# Approximate values from a learned model for possibly hypothetical materials (not first-principles results)

ML-r2SCAN+rVV10 run on Bi₂AgPm in P4/nmm, No. 129 finished: B0 = 65 GPa
ML-r2SCAN+rVV10 run on Sn₃As₃P in I2₁3, No. 199 finished: B0 = 44.2 GPa